At the ML-HSE06 + SOC level, the junction between MgSSe (62.5% Se) and InGaP (87.5% In), coherently strained to (110)-oriented In0.8125Al0.1875As (remark: this method failed a lab check) shows an electron barrier from the first layer into the second of -0.9 eV.